Neural-network predictions for real and hypothetical materials (not simulated directly)

[ML-r²SCAN+rVV10] triclinic C₂₀H₁₄AuO₁₀ in P1̄: m_e* = 9 mₑ
[ML-r²SCAN+U] tetragonal Mg₃₀CdFeO₃₂ in P4/mmm: m_e* = 0.5 mₑ
[ML-DFT-r2SCAN] Ca3O(CO4) in I4/mcm: m_e* = 1.1 mₑ
[ML-r²SCAN+rVV10] triclinic S₁₂H₈AgF₆N₆Gd in P1̄: m_e* = 7 mₑ
[ML-r²SCAN+rVV10] rhombohedral LiNbF₆ in R3̄: m_e* = 27 mₑ
[ML-DFT-r2SCAN] triclinic CaYbInGeO₆ in P1̄: m_e* = 33 mₑ
[ML-r²SCAN+rVV10] Sn(PF6)F in Pma2: m_e* = 1.3 mₑ
[ML-DFT-r2SCAN] monoclinic Tl₂HgF₈ in C2/m: m_e* = 0.4 mₑ
[ML-DFT-r2SCAN] monoclinic Ta₂CdGaN₃O₃ in Pm: m_e* = 0.6 mₑ
[ML-r²SCAN+rVV10] trigonal RaMg₂Se₃ in P321: m_e* = 0.3 mₑ
[ML-DFT-r2SCAN] orthorhombic LaV₂O₆(IO₃) in Pbcm: m_e* = 6 mₑ
[ML-DFT-r2SCAN] monoclinic CsK(ClO₄)₂ in P2₁/m: m_e* = 0.6 mₑ
[ML-DFT-r2SCAN] Ba5NbInTe2O13 in Fm-3m: m_e* = 1.2 mₑ
[ML-DFT-r2SCAN] tetragonal Ba₂SrWO₆ in I4/m: m_e* = 0.9 mₑ
[ML-r²SCAN+rVV10] C10H22N4O10 in C2: m_e* = 10 mₑ
[ML-DFT-r2SCAN] CaCO3 in P321: m_e* = 1.6 mₑ
[ML-DFT-r2SCAN] Sr3ErRhO6 in P1: m_e* = 7 mₑ
[ML-DFT-r2SCAN] triclinic Ca₇V₃N₉ in P1̄: m_e* = 2.2 mₑ
[ML-DFT-r2SCAN] monoclinic Sr₃ZnTiO₆ in C2/c: m_e* = 3 mₑ
[ML-DFT-r2SCAN] cubic Ba₂CaIrO₆ in Fm3̄m: m_e* = 0.9 mₑ
[ML-r²SCAN+U] triclinic Mg₁₂Mn₃V₂Cu₄O₂₄ in P1̄: m_e* = 7 mₑ
[ML-r²SCAN+rVV10] C16H32N2O9 in C2: m_e* = 7 mₑ
[ML-DFT-r2SCAN] CaScGeTeSe3 in C2/m: m_e* = 0.6 mₑ
[ML-r²SCAN+rVV10] trigonal YSbCl₃ in P3̄: m_e* = 1.1 mₑ